# Surrogate-model predictions for materials that may not exist (not first-principles results)

## beryllium zirconium nitride (BeZrN2) [I-42d], (110) facet
ML-r²SCAN+D4 results
specific surface energy: 1.54 J/m^2

## a-Si0.38Al0.32Y0.25Ti0.05O1.12N0.39
an ML model of a learned potential results
ρ_mass: 3.52 g/cm^3

## Ga0.6875In0.3125As–In0.3125Ga0.6875As0.5P0.5 heterointerface (substrate: Ge(001))
ML-HSE06 with spin–orbit coupling results
remark: this method failed a lab check
conduction-band offset (In0.3125Ga0.6875As0.5P0.5 minus In0.3125Ga0.6875As): 0.29 eV

## intermetallic ZrIr [Pmma], neutral iridium-site vacancy, Ir-rich conditions
ML-r²SCAN results
energy of formation: 2.14 eV

## ordered Mg0.5Zn0.5O(210) surface [Pnma], from the bulk band edges
ML-HSE results
ionization potential: 6.28 eV

## Zr5GeN4 [P63/mmc], (10-16) surface
ML-r²SCAN results
work function φ: 3.26 eV

## Ba2SiO4 [Fd-3m]
ML-r²SCAN results
static dielectric constant: 18.7

## barium platinum oxide (BaPtO3) [Pnma]
ML-r²SCAN results
ε_inf: 5.48

## Bi2O2Se(010) surface [Pnnm]
ML-r²SCAN+rVV10 results
ionization potential: 5.59 eV

## strontium bismuth nitride (Sr3BiN) [Pm-3m], bismuth self-interstitial
ML-HSE results
remark: further charges may be stable
(0/-1) thermodynamic transition level above the valence band edge: 0.47 eV

## SiMoS2O2 [P2_13]
ML-r²SCAN and r²SCAN+rVV10 results
static dielectric constant: 7.3

## K2CuP [P4/mmm], at 300 K
ML-r²SCAN+rVV10 results
monoisotopic lattice thermal conductivity: 2.04 W/m-K

## sodium silver palladium fluoride (NaAgPdF6) [P4_2nm]
ML-r²SCAN results
formation enthalpy: -1.79 eV per atom

## CoAs2F8 [P-1]
ML-r²SCAN+U+rVV10 and HSE06 results
static dielectric constant: 5.99

## a-Bi2O3-In2O3 (molar ratio 55:45)
ML-r²SCAN+rVV10 results
remark: a learned potential made the glass
mass density ρm: 7.72 g/cm^3

## SiTeO5 [Fddd]
ML-r²SCAN results
ε_inf: 3.08

## copper zinc indium sulfide (CuZn2InS4) [Pmn2_1]
ML-r²SCAN results
remark: without LO-TO splitting
highest optical phonon frequency at Γ: 337 cm-1

## a-B0.73Ge0.27O0.9N0.49
ML-r²SCAN+rVV10 results
remark: a learned potential made the glass
Young's modulus: 62 GPa

## a-S69Sb23Mg8
ML-r²SCAN+D3 results
remark: a learned potential made the glass
estimated gap without tail states: 1.52 eV

## intermetallic HfTiAl [Fmm2]
ML-r²SCAN results
remark: without LO-TO splitting
highest optical phonon frequency at Γ: 359 cm-1

## calcium nickel vanadium oxide (Ca2NiVO6) [P2_1/m]
ML-r²SCAN+U results
estimated VBM–CBM gap: 0.00 eV

## intermetallic Rh3In7 [Im-3m], In and Rh on each other's sites, charge: 0
ML-r²SCAN results
defect formation energy E_form of a closely spaced antisite pair: 2.25 eV

## silver gold selenide (AgAu3Se2) [C2/m]
ML-r²SCAN results
Drude plasma frequency: 1.69 eV

## amorphous Dy2Si2O7 on 4H-SiC
ML-r²SCAN with hybrid band edges results
remark: a learned potential made the glass; this method failed a lab check; 4f levels left out
conduction-band offset ΔEc (barrier for electrons): 1.58 eV

## scandium boride (ScB2) [P6/mmm], (10-11) facet
ML-RPBE results
RPBE adsorption energy of H: -0.95 eV

## K16F20O3 [P-1]
ML-r²SCAN+rVV10 results
hole effective mass mh*: 41 m_0

## VO(PO4) [P4/n], interstitial H, in the growth that favours it most
ML-r²SCAN+rVV10 with HSE06 band edges results
remark: further charges may be stable
formation energy (EF = Eg/2): -0.24 eV

## a-Se61W29Te10
ML-r²SCAN with HSE06's shift results
remark: a learned potential made the glass; this method failed a lab check
estimated Tauc gap: 1.70 eV

## La0.5Y0.5GaO3/Ba0.5Ca0.5SnO3 on NaNbO3(001)
an ML model of a dielectric-dependent hybrid with spin–orbit coupling results
remark: this method failed a lab check
conduction-band offset (Ba0.5Ca0.5SnO3 minus La0.5Y0.5GaO3): -2.14 eV

## intermetallic SrLaPd(111) surface [C2]
ML-r²SCAN results
specific surface energy: 0.56 J/m^2

## IrW on amorphous HfO2
ML-r²SCAN results
remark: a learned potential made the glass
unrelaxed interfacial separation energy per unit area: 2.88 J/m^2

## RuSn [P213], (110) surface
ML-r²SCAN results
work function φ: 4.75 eV